Neural-network predictions for materials that may not exist (not simulated directly).

ML-r2SCAN+rVV10 run on amorphous Si51K31Na10B8 oxide (remark: a learned potential made the glass) finished: formation energy = -2.73 eV/atom